Machine-learning estimates, not calculations

Within ML-estimated r2SCAN+rVV10, a Ga(100) [Cmce]/HfRu(110) [Pm-3m] junction is found to have an interface separation energy of 3.02 J m⁻². an Al(001) coating on Sn-terminated SrSnO3(010) (orthorhombic perovskite structure) was studied in ML-estimated r2SCAN+rVV10 (remark: this method failed a lab check: a work of adhesion's change between two substrates), where its work of interfacial separation per unit area equals 2.3 J m⁻².